Estimates, from a fitted model

For each compound: ML-estimated bandgap [eV]; ML-estimated highest Raman-active frequency [cm⁻¹]; ML-estimated Debye temperature θ_D [K]
InN2Na3 is 1.25 456 380
Sb2SiZn is 1.18 354 280
tetragonal Zr0.64Si0.36O2 (P4_2/nmc) is 6.02 900 600
SbP2H18C6I3 is 3.05 3207 190
Cs4B6Ge3O17 is 5.51 1306 370
cubic Ce0.49Pr0.51O1.875 (Fm-3m) is 3.18 534 430
Li0.46Cu0.04GePb1.75S4 is 1.89 482 200
In0.53Ga0.37Al0.1As0.96P0.04 is 1.00 366 280
Zn0.94Cr0.06O is 3.32 593 420
Cd3K2S8Si2 is 3.26 545 230
Zn0.99Mn0.01S is 3.67 309 340
NaS3Tb is 2.34 393 250
Cs2F6LaLi is 9.61 437 240
CaMoS6Sr2 is 1.61 454 270
CsCa2Nb2.94Ta0.06O10 is 3.53 907 410
InP0.4Sb0.6 is 0.39 310 230